Estimated by a model fitted to DFT

| Crystal | Functional | Remark | Work of separation [J/m²] |
|---|---|---|---|
| Co2FeAl(111) (Fm-3m) on TiIr3(111) (Pm-3m) | surrogate r²SCAN+rVV10 | - | 4.12 |
| Cr5B3(001) (I4/mcm) on Si(100) (Fd-3m) | surrogate r²SCAN+rVV10 | this method failed a lab check: work of separation | 4.92 |
| Ccce AuSn4(110) on Cmcm TlI(001) | surrogate r²SCAN+rVV10 | this method failed a lab check: work of separation | 0.42 |
| R-3c Ti2O3(11-20) on R-3m HgIn(11-20) | surrogate r²SCAN+rVV10 | - | 1 |
| Y2C(0001) (R-3m) on PrMg2(100) (Fd-3m) | surrogate r²SCAN+rVV10 | - | 1.73 |
| Cr(100) (Im-3m) on PbS(100) (Fm-3m) | surrogate r²SCAN+rVV10 | this method failed a lab check: work of separation | 2.46 |
| Mg(0001) coating on orthorhombic perovskite-structured YAlO3(010) | surrogate r²SCAN+rVV10 | this method failed a lab check: a work of adhesion's change between two substrates | 1.99 |
| BaZrN2(001) (P4/nmm) on RuTe2(100) (Pa-3) | surrogate r²SCAN+rVV10 | - | 0.73 |
| WN(0001) (P-6m2) on InSe(0001) (R3m) | surrogate r²SCAN+rVV10 | this method failed a lab check: work of separation | 1.39 |
| TaIr3(100) (Pm-3m) on FeAs2(010) (Pnnm) | surrogate r²SCAN+rVV10 | this method failed a lab check: work of separation | 3.37 |
| ZrMo2(100) (Fd-3m) on GeSe(100) (Pnma) | surrogate r²SCAN+rVV10 | this method failed a lab check: work of separation | 3.1 |
| RuB2(100) (Pmmn) on Ga(111) (Cmce) | surrogate r²SCAN+rVV10 | - | 2.47 |